Output of a DFT surrogate for known or invented materials (not calculations):

ML-r2SCAN+rVV10 run on (HfO₂)₀.₅₄₅(SiO₂)₀.₂₄₁(ZrO₂)₀.₁₆₈(Al₂O₃)₀.₀₄₇ glass (remark: a learned potential made the glass) finished: density = 6.67 g/cm³
ML-r2SCAN+rVV10 run on Al₃₄Ag₁₈Zn₁₁Te₃₇ glass (at.%) (remark: a learned potential made the glass) finished: density = 5.41 g/cm³
ML-r2SCAN+rVV10 run on amorphous Si68Zr26Ti6 oxide (remark: a learned potential made the glass) finished: density = 3.00 g/cm³
ML-r2SCAN+rVV10 run on Zr₃₂Ge₁₆As₃₄Se₁₈ glass (at.%) (remark: a learned potential made the glass) finished: density = 5.70 g/cm³
ML-r2SCAN+rVV10 run on (Ta₂O₅)₀.₄₃₆(Bi₂O₃)₀.₃₈₂(BaO)₀.₁₈₂ glass (remark: a learned potential made the glass) finished: density = 8.00 g/cm³
ML-r2SCAN+rVV10 run on (ZrO₂)₀.₅₉₉(WO₃)₀.₂₇₁(La₂O₃)₀.₁₃ glass (remark: a learned potential made the glass) finished: density = 6.02 g/cm³
ML-r2SCAN+rVV10 run on (TiO₂)₀.₄₂₉(HfO₂)₀.₃₄₄(La₂O₃)₀.₁₅₃(Al₂O₃)₀.₀₇₄ glass (remark: a learned potential made the glass) finished: density = 6.13 g/cm³
ML-r2SCAN+rVV10 run on amorphous Mg47W30Hf23 oxide (remark: a learned potential made the glass) finished: density = 6.15 g/cm³
ML-r2SCAN+rVV10 run on (La₂O₃)₀.₂₉₈(SiO₂)₀.₄₆₈(Y₂O₃)₀.₁₂₁(TiO₂)₀.₁₁₃ glass (remark: a learned potential made the glass) finished: density = 4.89 g/cm³
ML-r2SCAN+rVV10 run on Y₁₄Se₆₀S₂₆ glass (at.%) (remark: a learned potential made the glass) finished: density = 3.98 g/cm³
ML-r2SCAN+rVV10 run on amorphous Ni51Ti49 oxide (remark: a learned potential made the glass) finished: density = 4.65 g/cm³
ML-r2SCAN+rVV10 run on Ge₉Te₃₉Se₅₂ glass (at.%) (remark: a learned potential made the glass) finished: density = 4.93 g/cm³
ML-r2SCAN+rVV10 run on Hf₀.₇₁Si₀.₂₉O₀.₈N₀.₈ glass (remark: a learned potential made the glass) finished: density = 8.18 g/cm³
ML-r2SCAN+rVV10 run on La₃₁Ge₄₁Te₂₈ glass (at.%) (remark: a learned potential made the glass) finished: density = 5.96 g/cm³
ML-r2SCAN+rVV10 run on Si₁₈Te₄₂S₄₀ glass (at.%) (remark: a learned potential made the glass) finished: density = 3.74 g/cm³
ML-r2SCAN+rVV10 run on Si₂₈Sb₃₁Te₃₀Se₁₁ glass (at.%) (remark: a learned potential made the glass) finished: density = 4.86 g/cm³
ML-r2SCAN+rVV10 run on Ba₄₇Sb₁₀Te₂₈Se₁₅ glass (at.%) (remark: a learned potential made the glass) finished: density = 5.28 g/cm³
ML-r2SCAN+rVV10 run on (HfO₂)₀.₅₁₆(Al₂O₃)₀.₂₅₈(ZrO₂)₀.₂₂₆ glass (remark: a learned potential made the glass) finished: density = 6.59 g/cm³
ML-r2SCAN+rVV10 run on (SnO₂)₀.₅(SiO₂)₀.₄₃₆(Bi₂O₃)₀.₀₆₄ glass (remark: a learned potential made the glass) finished: density = 4.96 g/cm³
ML-r2SCAN+rVV10 run on Se₇₇S₂₃ glass (at.%) (remark: a learned potential made the glass) finished: density = 3.71 g/cm³
ML-r2SCAN+rVV10 run on (Al₂O₃)₀.₈₄(SrO)₀.₁₁₃(La₂O₃)₀.₀₄₇ glass (remark: a learned potential made the glass) finished: density = 3.46 g/cm³
ML-r2SCAN+rVV10 run on Ge₉Te₉₁ glass (at.%) (remark: a learned potential made the glass) finished: density = 5.62 g/cm³
ML-r2SCAN+rVV10 run on amorphous H oxynitride with 32% N (remark: a learned potential made the glass) finished: density = 3.26 g/cm³
ML-r2SCAN+rVV10 run on La₀.₄₁Hf₀.₃₉Zr₀.₂O₀.₈₄₂N₀.₆₃₅ glass (remark: a learned potential made the glass) finished: density = 7.33 g/cm³
ML-r2SCAN+rVV10 run on Sn₉Al₆Ge₃₁Te₅₄ glass (at.%) (remark: a learned potential made the glass) finished: density = 5.48 g/cm³
ML-r2SCAN run on glassy Fe₇₇Si₇B₁₂C₄ (at.%) (remark: a learned potential made the glass) finished: density = 7.17 g/cm³
ML-r2SCAN+rVV10 run on melt-quenched amorphous 75SnO₂-25PbO (mol%) (remark: a learned potential made the glass) finished: density = 6.90 g/cm³
ML-r2SCAN+rVV10 run on amorphous Si58Mo37Ti5 oxide (remark: a learned potential made the glass) finished: density = 3.24 g/cm³
ML-r2SCAN run on glassy Ti₅₇Co₃₄Cr₉ (at.%) (remark: a learned potential made the glass) finished: density = 6.07 g/cm³
ML-r2SCAN+rVV10 run on (ZrO₂)₀.₈₇₆(Ga₂O₃)₀.₁₂₄ glass (remark: a learned potential made the glass) finished: density = 5.44 g/cm³
ML-r2SCAN+rVV10 run on (SiO₂)₀.₆₆₇(B₂O₃)₀.₁₇₃(P₂O₅)₀.₁₆ glass (remark: a learned potential made the glass) finished: density = 2.23 g/cm³
ML-r2SCAN+rVV10 run on Mg₀.₅₆B₀.₄₄O₀.₈₇₂N₀.₂₃₂ glass (remark: a learned potential made the glass) finished: density = 2.64 g/cm³